Rough figures, taken from calculations and perturbed at random

Mg-site Ni with an adjacent Mg vacancy [-2] in rock-salt MgO (unpaired electrons: 2) was studied in approximate r2SCAN, where its activation energy for migration (in all three dimensions) equals 2.27 eV. B(Ge) diffusing via V(Ge) with charge -1 in Ge (diamond-cubic) was studied in approximate r2SCAN (remark: At the lowest form or the saddle a carrier is only weakly bound, and spreads over much of the supercell), where its energy barrier for diffusion (excluding formation) (in all three dimensions) equals 2.7 eV. Ge migration by the interstitial mechanism in YF3 (space group Pnma) (orthorhombic, charge 0) was studied in approximate HSE06, where its long-range migration barrier (along [0 1 0]) equals 0.4 eV. O-site Cl with an adjacent O vacancy with charge +3 in bixbyite In2O3 was studied in approximate r2SCAN, where its migration enthalpy (in all three dimensions) equals 1.87 eV. Cu(i) with charge +1 in monoclinic ZrO2 was studied in approximate HSE06, where its migration barrier (within the (1 0 0) plane) equals 1.89 eV. Within approximate r2SCAN, substitutional Sn on the Ti sublattice diffusing with a Ti vacancy [-4] in anatase TiO2 (remark: The r2SCAN search in 96 sites also met a path whose top is at only about 2.1 eV) is found to have an activation energy for migration (in all three dimensions) of 3.02 eV. Diffusing B interstitials in the +1 charge state in GaSb (space group F-43m) (zinc-blende) was studied in approximate r2SCAN, where its energy barrier for diffusion (excluding formation) (in all three dimensions) equals 0.77 eV. Diffusing Ta interstitials, q = +5 in LaAlO3 (space group R-3c) (rhombohedral) was studied in approximate r2SCAN (remark: In r2SCAN a form with the displaced host atom further from the guest, or the host further rearranged, lies up to 0.7 eV below the lowest compact form), where its long-range migration barrier (in all three dimensions) equals 4.13 eV.